Estimates from a network trained on simulations (not first-principles results):

tetragonal Sn (101) contact on cubic spinel ZnAl2S4 (110) by ML-r2SCAN+rVV10 with HSE06 band edges (remark: this method failed a lab check) => electron barrier 1.05 eV
Ti3Zn2Si3Pb2O16 (space group C2/m, No. 12) by ML-DFT (r2SCAN) (remark: without LO-TO splitting) => top optical phonon 1045 cm-1